| crystal | symmetry | functional | electron effective mass m* [m0] |
|---|---|---|---|
| CaCdGe2As4 | Pc | ML-r²SCAN | 0.192 |